TeO2–Y2O3–TiO2 glass (79.3 mol% TeO2, 8.7 mol% Y2O3, 12 mol% TiO2)
functional: ML-r²SCAN
remark: a learned potential made the glass
estimated E_gap (incl. tail states): 2.5 eV

Al0.1875Ga0.8125As/In0.25Al0.75As on GaAs(001)
functional: ML-HSE06 + spin-orbit coupling
remark: this method failed a lab check
VBO (Al0.1875Ga0.8125As relative to In0.25Al0.75As): 0.2 eV

CuNiMnO4 (P4322)
functional: ML-HSE
estimated band gap: 1.6 eV

Au3Zn on zinc sulfide (110)
functional: ML-r²SCAN
interface energy per unit area: 0.8 J/m^2

LaIrAl4Si2 (P4/mmm), (100) surface
functional: ML-r²SCAN
surface energy: 1.2 J/m^2

Y2HgS4 (I-4m2)
functional: ML-HSE
estimated band gap: 1.5 eV

AgAs3S5 (C2/m)
functional: ML-r²SCAN
bulk modulus B_0: 34 GPa

RbCr2RhO8 (P222)
functional: ML-r²SCAN
modulus of rigidity: 23 GPa

gold(001)/barium fluoride (110) interface
functional: ML-r²SCAN+rVV10 with HSE06 band edges
n-type barrier height: 4.9 eV

Sr2Be7Si4O17 (Pna21)
functional: ML-HSE06 with spin-orbit coupling where it matters, over all directions
average electron effective mass: 0.5 mₑ

CuCoInTe3 (I-42d), (110) surface
functional: ML-r²SCAN+rVV10
surface energy: 0.5 J/m^2

N54Si46 glass (ρ = 2.558 g/cm³)
functional: ML-r²SCAN+rVV10
remark: a learned potential made the glass
formation energy: -0.9 eV/atom